Estimated by a model fitted to DFT

compound, method, remark, result
cubic YSe (100) grown on cubic CdS (110), ML-estimated r²SCAN+rVV10, this method failed a lab check: work of separation, work of interfacial separation 0.9 J m-2
hexagonal Tm (0001) grown on orthorhombic Pd2B (010), ML-estimated r²SCAN+rVV10, -, work of interfacial separation 3.9 J m-2
P213 PtAl(100) on I-4 Cu2ZnSnS4(100), ML-estimated r²SCAN+rVV10, this method failed a lab check: work of separation, work of interfacial separation 1.4 J m-2
Fm-3m KCl(110) on F-43m ZnSe(110), ML-estimated r²SCAN+rVV10, -, work of interfacial separation 0.3 J m-2
tetragonal KrF2 (101) grown on hexagonal MoSe2 (0001), ML-estimated r²SCAN+rVV10, -, work of interfacial separation 0.3 J m-2
film of CuPd (110) on B-terminated VB2 (0001) (aluminium diboride structure), ML-estimated r²SCAN+rVV10, "this method has passed no lab check, and failed one on pairs that react", work of separation (WoS) 3.8 J m-2
monoclinic Pt3Si (10-1) grown on cubic Sc3InN (110), ML-estimated r²SCAN+rVV10, -, work of interfacial separation 4 J m-2
Fd-3m NdPt2(111) on P63/mmc Tm(0001), ML-estimated r²SCAN+rVV10, -, work of interfacial separation 3.5 J m-2
tetragonal CoPt (001) grown on tetragonal Fe2B (211), ML-estimated r²SCAN+rVV10, -, work of interfacial separation 4.5 J m-2
Pnma PtGe(011) on P42/mbc PdSe(100), ML-estimated r²SCAN+rVV10, this method failed a lab check: work of separation, work of interfacial separation 1.6 J m-2
CuAu(101) on ZrO2(210) (polar orthorhombic hafnia structure), ML-estimated r²SCAN+rVV10, this method failed a lab check: a work of adhesion's change between two substrates, work of separation (WoS) 0.8 J m-2
NaCl-type LaBi (100) grown on tetragonal Ba2SnO4 (001), ML-estimated r²SCAN+rVV10, this method failed a lab check: work of separation, work of interfacial separation 0.6 J m-2
β-Co (100) grown on α-Al (110), ML-estimated r²SCAN+rVV10, -, work of interfacial separation 3.9 J m-2
Fm-3m LaBi(100) on P42/mnm MgSb2O6(100), ML-estimated r²SCAN+rVV10, this method failed a lab check: work of separation, work of interfacial separation 1.7 J m-2
α-Al (100) grown on body-centered cubic Nb (110), ML-estimated r²SCAN+rVV10, -, work of interfacial separation 4.1 J m-2
CsCl-type YAg (110) grown on face-centered cubic Ac (111), ML-estimated r²SCAN+rVV10, -, work of interfacial separation 1.7 J m-2
P4/mmm TiAl(101) on Fm-3m HfN(100), ML-estimated r²SCAN+rVV10, -, work of interfacial separation 2.4 J m-2
Pm-3m Sr3SnO(100) on Pm-3m HoTl(110), ML-estimated r²SCAN+rVV10, -, work of interfacial separation 1.4 J m-2
anti-ThCr2Si2-type La2BiO2 (103) grown on hexagonal Mg (0001), ML-estimated r²SCAN+rVV10, -, work of interfacial separation 0.9 J m-2
L12 ThRh3 (111) grown on body-centered cubic Li (111), ML-estimated r²SCAN+rVV10, -, work of interfacial separation 2.2 J m-2
4H-CdBr2 (0001) grown on trigonal MgBe2N2 (0001), ML-estimated r²SCAN+rVV10, -, work of interfacial separation 0.2 J m-2
tetragonal Nb3B2 (110) grown on trigonal HfTe2 (0001), ML-estimated r²SCAN+rVV10, -, work of interfacial separation 1.7 J m-2
C2/m BiSe2(100) on Pm-3m CsCl(100), ML-estimated r²SCAN+rVV10, -, work of interfacial separation 0.3 J m-2
cubic ScAl3 (100) grown on tetragonal FePt (001), ML-estimated r²SCAN+rVV10, -, work of interfacial separation 3.9 J m-2
tetragonal Ta2Si (112) grown on orthorhombic PdSi (101), ML-estimated r²SCAN+rVV10, -, work of interfacial separation 3.7 J m-2
face-centered cubic Au (100) grown on monoclinic Pb2O3 (10-1), ML-estimated r²SCAN+rVV10, this method failed a lab check: work of separation, work of interfacial separation 1 J m-2
C49 HfGe2 (021) grown on face-centered cubic Ag (111), ML-estimated r²SCAN+rVV10, -, work of interfacial separation 1.8 J m-2
Pm-3n Nb3Au(110) on Pm-3m YAg(110), ML-estimated r²SCAN+rVV10, -, work of interfacial separation 3.2 J m-2
Fm-3m Au(110) on Pnma YCuS2(100), ML-estimated r²SCAN+rVV10, this method failed a lab check: work of separation, work of interfacial separation 1 J m-2
tetragonal MoB (001) grown on tetragonal FePt (001), ML-estimated r²SCAN+rVV10, -, work of interfacial separation 5.4 J m-2
orthorhombic PtGe (001) grown on orthorhombic WTe2 (001), ML-estimated r²SCAN+rVV10, -, work of interfacial separation 0.5 J m-2
film of Y (0001) on PdSi (111) (MnP structure), ML-estimated r²SCAN+rVV10, "this method has passed no lab check, and failed one on pairs that react", work of separation (WoS) 3.3 J m-2